Output of a DFT surrogate for known or invented materials (not calculations).

amorphous SiYTaON (19.1 at.% Si, 16.4 at.% Y, 3.5 at.% Ta, 40.3 at.% O and 20.8 at.% N) / ML-DFT-HSE06 (remark: a learned potential made the glass) / predicted E_gap (incl. tail states) 4.05 eV
amorphous S-Ge-Si-Ga (11 at.% Ge, 11 at.% Si and 5 at.% Ga, balance S) / ML-r2SCAN+D3 (remark: a learned potential made the glass) / predicted Eg excluding tail states 2.34 eV
amorphous SiMgON (27.8 at.% Si, 12.5 at.% Mg, 43 at.% O and 16.7 at.% N) / ML-DFT-r2SCAN (remark: a learned potential made the glass) / predicted E_gap (incl. tail states) 3.48 eV
amorphous Si97Ti3 oxynitride with 18% N / ML-DFT-r2SCAN (remark: a learned potential made the glass) / predicted E_gap (incl. tail states) 2.69 eV
amorphous Te-S-Ga-Sb (31 at.% S, 18 at.% Ga and 8 at.% Sb, balance Te) / ML-r2SCAN+D3 (remark: a learned potential made the glass) / predicted Eg excluding tail states 1.10 eV
amorphous As-Te-S (33 at.% Te and 24 at.% S, balance As) / ML-r2SCAN+D3 (remark: a learned potential made the glass) / predicted Eg excluding tail states 1.28 eV
amorphous Se-Si-Ge (12 at.% Si and 7 at.% Ge, balance Se) / ML-DFT-HSE06 (remark: a learned potential made the glass) / predicted Eg excluding tail states 2.45 eV
amorphous Y47Si46Ti7 oxynitride with 34% N / ML-DFT-r2SCAN (remark: a learned potential made the glass) / predicted E_gap (incl. tail states) 2.68 eV
amorphous GeTiMgON (28.9 at.% Ge, 5.4 at.% Ti, 1.4 at.% Mg, 52.7 at.% O and 11.6 at.% N) / ML-DFT-HSE06 (remark: a learned potential made the glass) / predicted E_gap (incl. tail states) 3.54 eV
amorphous Si-Al-La-O (cation ratio Si:Al:La = 81:13:6) / ML-DFT-r2SCAN (remark: a learned potential made the glass) / predicted E_gap (incl. tail states) 4.56 eV
amorphous S-As (43 at.% As, balance S) / ML-DFT-HSE06 (remark: a learned potential made the glass) / predicted Eg excluding tail states 2.63 eV
amorphous SiScLaON (26.6 at.% Si, 6.2 at.% Sc, 3.6 at.% La, 54.6 at.% O and 8.9 at.% N) / ML-DFT-HSE06 (remark: a learned potential made the glass) / predicted E_gap (incl. tail states) 4.78 eV